Values estimated by a neural network for known or invented materials.

Tb4Fe2CuGe4Pt in P21 / ML-r²SCAN (remark: 4f levels left out) / estimated E_gap: 0.0 eV
Rh2ZrGe in Cmcm / ML-r²SCAN / estimated E_gap: 0.0 eV